Output of a DFT surrogate for materials that may not exist (not calculations):

Mg2Zr3O8 (P63mc), O vacancy by ML-DD-RSH-CAM (remark: further charges may be stable) => (+1/0) defect level above the top of the valence band 5.47 eV